Output of a DFT surrogate for materials that may not exist (not calculations).

crystal & space group & theory & birefringence at long wavelengths \\
\hline
Si9H16Al9FO & P-1 & ML-r²SCAN+rVV10 shifted to the HSE06 gap & 0.189 \\
trigonal Cs$_3$Bi$_2$Br$_6$F$_3$ & No. 164 & ML-r²SCAN+rVV10 shifted to the HSE06 gap & 0.031 \\